Estimated by a model fitted to DFT

monoclinic HfO2 (P21/c), Sc substituting for Hf paired with substitutional Si on the Hf sublattice
functional: ML-HSE06
remark: shallow levels aren't counted
transition level above valence band (-1/-2): 4.89 eV

α-quartz SiO2, P_Si-H_i complex
functional: ML-estimated HSE06
remark: shallow levels aren't counted
0/-2 level relative to the VBM: 7.21 eV

zinc-blende GaAs, complex of Fe on the Ga sublattice and the Ga vacancy at nearest-neighbour separation
functional: ML-predicted HSE06
remark: shallow levels aren't counted
ε(0/-1) above the valence band maximum: 0.32 eV

sapphire (Al2O3), extra C atom between lattice sites next to a single Na atom replacing Al
functional: ML-HSE06
remark: shallow levels aren't counted
ε(-3/-4) − E_V: 6.23 eV

α-SnO (P4/nmm), Mg on the Sn sublattice with Zr on the Sn sublattice as its nearest neighbour
functional: ML-estimated HSE06
remark: shallow levels aren't counted
0/-2 charge-state transition energy above the VBM: 0.48 eV

HfZrO4 (Pc), W replacing a Zr atom paired with a K atom at an interstitial site, an ordered alloy
functional: ML-HSE06
remark: shallow levels aren't counted
transition level above valence band (-2/-3): 5.24 eV

c-Si, interstitial Mn atom with N occupying one Si site as its nearest neighbour
functional: ML-HSE06
remark: shallow levels aren't counted
ε(+1/0) − E_V: 0.54 eV

wurtzite ZnO, complex of Ga at a site normally held by Zn and the Nb_Zn substitutional defect at nearest-neighbour separation
functional: ML-estimated HSE06
remark: shallow levels aren't counted
transition level above valence band (+3/+2): 1.6 eV

monoclinic ZrO2 (P21/c), substitutional P on the Zr site immediately neighbouring one Mg atom in place of a host Zr atom
functional: ML-estimated HSE06
remark: shallow levels aren't counted
transition level for -1/-3 relative to the VBM: 4.46 eV

bixbyite In2O3 (Ia-3), Sn on In's site next to interstitial N
functional: ML-estimated HSE06
remark: shallow levels aren't counted
transition level above valence band (+2/+1): 1.63 eV

quartz-type GeO2, Cu on Ge's site next to Sr on Ge's site
functional: estimated HSE06
remark: shallow levels aren't counted
transition level above valence band (0/-1): 1.82 eV

α-Ge, Ga_Ge-Zn_Ge complex
functional: ML-predicted HSE06
remark: shallow levels aren't counted
energy of the -1/-2 transition above the valence band top: 0.27 eV

hexagonal GaN, nearest-neighbor pair of a Cr atom at an interstitial site and P substituting for N
functional: surrogate HSE06
remark: shallow levels aren't counted
ε(+1/0) above the valence band maximum: 2.74 eV

Si2N2O (Cmc21), Co interstitial directly beside an interstitial C atom
functional: surrogate HSE06
remark: shallow levels aren't counted
ε(0/-1) referenced to the valence band edge: 3.62 eV

h-BN (P63/mmc), Cl on the N sublattice immediately neighbouring a vacant B site
functional: surrogate HSE06
remark: shallow levels aren't counted
energy of the 0/-1 transition above the valence band top: 3 eV

3C-SiC, Na on the Si sublattice directly beside Sn at a site normally held by C
functional: ML-estimated HSE06
remark: shallow levels aren't counted
E(+2/+1) − E_VBM: 0.52 eV